## Sr2SnTe4 (P1), interstitial Sr, in the growth that favours it most
ML-r2SCAN with HSE06 band edges results
remark: further charges may be stable
formation energy with Fermi level in mid gap: 1.74 eV